Estimates, from a fitted model

Table. ML-estimated thermal conductivity [W/(m K)].
Nd0.005Y0.995TaO4: 3.3
TiCu3O5: 3.2
monoclinic Cl7CsSb2 (C2/c, #15): 0.52
I2O7: 5.6
CrSb0.02P0.98S4: 4.2